{"compound": "VNiAl", "space_group": "Cmcm", "method": "ML-HSE06", "estimated band gap [eV]": 0.00}